Machine-learning estimates, not calculations

Q: What does ML-estimated r2SCAN+rVV10 give for P-3m1 Co2AlSi2(0001)/R-3 Pd20Te7(11-20)?
A: The interfacial work of separation is 2.85 J m⁻².

Q: What does ML-estimated r2SCAN+rVV10 give for P213 RuSi(100)/I-42d AgInTe2(001)?
A: The interfacial work of separation is 1.72 J m⁻².

Q: What does ML-estimated r2SCAN+rVV10 give for Pnma NdBO3(011)/P42/mnm MnF2(101)?
A: The interfacial work of separation is 1.02 J m⁻².

Q: What does ML-estimated r2SCAN+rVV10 give for C2/m BaBiO3(111)/F-43m TmNiSb(110)?
A: The interfacial work of separation is 2.87 J m⁻².

Q: What does ML-estimated r2SCAN+rVV10 give for P63/mmc Ti2GaN(0001)/P-3m1 PtTe2(0001)?
A: The interfacial work of separation is 2.44 J m⁻².

Task: estimate the ML-estimated r2SCAN+rVV10 result for Fm-3m Al(100)/I41md TaAs(101).
Answer: interfacial work of separation 2.46 J m⁻²

Task: estimate the ML-estimated r2SCAN+rVV10 result for P-3m1 Er2O2Se(0001)/I4/m Ga2Te5(121).
Answer: interfacial work of separation 0.52 J m⁻²

Task: estimate the ML-estimated r2SCAN+rVV10 result for Fm-3m DyH2(111)/P4/nmm BaHCl(001) (remark: this method failed a lab check: work of separation).
Answer: interfacial work of separation 0.42 J m⁻²

Task: estimate the ML-estimated r2SCAN+rVV10 result for Fd-3m Si(111)/I-42m Ag2BaGeS4(100).
Answer: interfacial work of separation 1.52 J m⁻²

Q: What does ML-estimated r2SCAN+rVV10 give for I-4 Ti3Ge(110) on Pm-3m TbHg(111)?
A: The interfacial work of separation is 2.67 J m⁻².

Q: What does ML-estimated r2SCAN+rVV10 give for Cmcm TiSi2(010)/Pnma GeS(100) (remark: this method failed a lab check: work of separation)?
A: The interfacial work of separation is 1.59 J m⁻².

Q: What does ML-estimated r2SCAN+rVV10 give for P42/mnm IrO2(110)/P4/mmm MnPt(001)?
A: The interfacial work of separation is 3.84 J m⁻².

Q: What does ML-estimated r2SCAN+rVV10 give for I41/amd Mg2NF(101) on Immm Sr2PdO3(001)?
A: The interfacial work of separation is 0.77 J m⁻².

Q: What does ML-estimated r2SCAN+rVV10 give for I4/mcm TiSb2(110)/Pnma InSbS3(001) (remark: this method failed a lab check: work of separation)?
A: The interfacial work of separation is 0.8 J m⁻².

Task: estimate the ML-estimated r2SCAN+rVV10 result for a Ca(111)/V-ended SrVO3(001) (cubic perovskite structure) stack (remark: this method has passed no lab check, and failed one on pairs that react).
Answer: interfacial work of separation 2.66 J m⁻²

Q: What does ML-estimated r2SCAN+rVV10 give for Fd-3m LaNi2(100)/I-42m Zr3GeO8(001) (remark: this method failed a lab check: work of separation)?
A: The interfacial work of separation is 2.5 J m⁻².

Task: estimate the ML-estimated r2SCAN+rVV10 result for Pm-3n Nb3Ge(111) on Pbam Y4C5(010).
Answer: interfacial work of separation 4.22 J m⁻²

Q: What does ML-estimated r2SCAN+rVV10 give for P-6m2 WC(10-10)/Pm-3m ScPd3(100)?
A: The interfacial work of separation is 4.6 J m⁻².

Q: What does ML-estimated r2SCAN+rVV10 give for P63/mcm Ta5N6(0001) on R-3 MgTiO3(0001) (remark: this method failed a lab check: work of separation)?
A: The interfacial work of separation is 4.18 J m⁻².

Q: What does ML-estimated r2SCAN+rVV10 give for Pm-3n Nb3Au(110)/Pnma ZrPtGe(100)?
A: The interfacial work of separation is 4.25 J m⁻².

Q: What does ML-estimated r2SCAN+rVV10 give for I4/m Zr5Te4(100)/Pnnm CrB4(100)?
A: The interfacial work of separation is 1.86 J m⁻².

Task: estimate the ML-estimated r2SCAN+rVV10 result for Re(0001) on Mg-ended KMgF3(001) (cubic perovskite structure) (remark: this method failed a lab check: a work of adhesion's change between two substrates).
Answer: interfacial work of separation 0.54 J m⁻²

Q: What does ML-estimated r2SCAN+rVV10 give for Pm-3m PdCu3(100)/Pbca PdSe2(001) (remark: this method failed a lab check: work of separation)?
A: The interfacial work of separation is 1.6 J m⁻².

Q: What does ML-estimated r2SCAN+rVV10 give for Pmmn CuTe(001) on P42/mnm GeO2(110) (remark: this method failed a lab check: work of separation)?
A: The interfacial work of separation is 0.33 J m⁻².